Formula; Symmetry; Functional; Result
MgPdTeO₆; P312; ML-DFT (r2SCAN); hole polaron binding 196 meV
BaFe₂Te₃; Cmcm; ML-DFT (r2SCAN); estimated least direct gap slope with log volume 1.64 eV